Estimated by a model fitted to DFT

According to estimated r²SCAN+rVV10, tetragonal Nb5Te4(110) on a cubic Xe(111) substrate (remark: this method failed a lab check: work of separation) has an ideal work of separation (W_sep) of 0.19 J m⁻². At the estimated r²SCAN+rVV10 level, orthorhombic Ba2ZnAs2(010) on a cubic BAs(110) substrate shows an ideal work of separation (W_sep) of 0.62 J m⁻². According to estimated r²SCAN+rVV10, fcc Au(110) on a rhombohedral RbLaSe2(10-14) substrate (remark: this method failed a lab check: work of separation) has an ideal work of separation (W_sep) of 0.93 J m⁻². At the estimated r²SCAN+rVV10 level, 413 MAX phase AlTi4N3(0001) on a trigonal BaSb2O6(10-11) substrate (remark: this method failed a lab check: work of separation) shows an ideal work of separation (W_sep) of 5.31 J m⁻². At the estimated r²SCAN+rVV10 level, P63/mmc Nb2GaC(0001) on F-43m ZnTe(111)A (remark: this method failed a lab check: work of separation) shows an ideal work of separation (W_sep) of 2.16 J m⁻². At the estimated r²SCAN+rVV10 level, fcc Pd(100) on a wurtzite-derived Mg2PN3(100) substrate (remark: this method failed a lab check: work of separation) shows an ideal work of separation (W_sep) of 1.69 J m⁻². At the estimated r²SCAN+rVV10 level, cubic Nb3Ge(111) on an A15 Nb3Au(111) substrate shows an ideal work of separation (W_sep) of 4.71 J m⁻². According to estimated r²SCAN+rVV10, trigonal V6C5(0001) on a kagome CoSn(0001) substrate has an ideal work of separation (W_sep) of 5.26 J m⁻². According to estimated r²SCAN+rVV10, rhombohedral HgIn(10-14) on a monoclinic As2Te3(100) substrate (remark: this method failed a lab check: work of separation) has an ideal work of separation (W_sep) of 0.63 J m⁻². At the estimated r²SCAN+rVV10 level, cubic Ti2C(100) on a cubic SrZrO3(110) substrate (remark: this method failed a lab check: work of separation) shows an ideal work of separation (W_sep) of 2.36 J m⁻². At the estimated r²SCAN+rVV10 level, rhombohedral SrSn2As2(0001) on a cubic FeRh(110) substrate shows an ideal work of separation (W_sep) of 1.43 J m⁻². According to estimated r²SCAN+rVV10, Pm-3m TmTl(100) on P63/mmc AuSn(10-10) has an ideal work of separation (W_sep) of 2.51 J m⁻².